Surrogate-model predictions

Sc2O3 [Ia-3], interstitial Sn carrying total charge 0, bixbyite; ML-r2SCAN; migration energy: 1.3 eV